According to ML-r2SCAN, Ca2Au3GaGe4 in P-4m2 has a predicted electronic band gap of 0.00 eV.
At the ML-r2SCAN+U level, LiYVO$_{4}$ in P$\bar{4}$2$_{1}$m, tetragonal shows a m$_{e}$* of 3.7 m_0.